Values estimated by a neural network (not simulated directly)

We ran ML-r2SCAN+rVV10 on In2GaBi3Te9 (space group I222) and found that its E<sub>coh</sub> is 2.86 eV/atom.
When V(NH<sub>3</sub>)<sub>2</sub>(OH)<sub>2</sub>Cl<sub>2</sub> (space group P2<sub>1</sub>/m, #11) is calculated with ML-r2SCAN+rVV10, the energy distance from the lowest conduction band to the next is 0.01 eV.
When Ca4Ru2Pd (space group R-3m) is calculated with ML-r2SCAN meta-GGA, the imaginary part of the interband dielectric function at 1 eV is 29.4.
When Na2In2WO7 (space group Cm) is calculated with ML-r2SCAN meta-GGA, the 11 component of the elastic stiffness tensor in Voigt notation is 178 GPa.
When a neutral Y vacancy in YCuSi (space group P63/mmc) (Y-rich) is calculated with ML-r2SCAN meta-GGA, the defect formation energy (no ionic relaxation) is 4.40 eV.
We ran ML-r2SCAN meta-GGA on TlSbBr<sub>4</sub> (space group P2<sub>1</sub>/c, #14) and found that its formation energy with SOC is -0.73 eV/atom.
When hexagonal Mo<sub>2</sub>GaC(0001) on top of hexagonal MoTe<sub>2</sub>(0001), coincidence cell 2 is calculated with ML-r2SCAN+rVV10, the shortest film–substrate distance is 2.68 Å.
We ran ML-r2SCAN meta-GGA on MnPt2Zn2 (space group Cmmm) and found that its imaginary part of the interband dielectric function at 2 eV is 19.3.
We ran ML-r2SCAN shifted to the HSE06 gap on Ni2MgSiS4 (space group Pmn21) and found that its predicted offset of the absorption onset above the band gap is 0.104 eV.
We ran ML-r2SCAN meta-GGA on NdOs4Si12 (space group Im-3) and found that its DOS(E<sub>F</sub>) is 0.389 per eV per atom.
When NiGe<sub>14</sub>Si<sub>17</sub> (space group Pm, #6) is calculated with ML-r2SCAN meta-GGA, the DOS at the Fermi level is 0.077 per eV per atom.
We ran ML-r2SCAN meta-GGA on Mn3FeP3 (space group Pnma) and found that its ρ<sub>calc</sub> is 5.59 g/cm³.